1. HfRu on amorphous Al₂O₃: ML-r²SCAN (remark: a learned potential made the glass) rigid work of separation 2.98 J m-2
2. largely disordered Sc₃Ni on amorphous HfO₂: ML-r²SCAN (remark: a learned potential made the glass) rigid work of separation 4.34 J m-2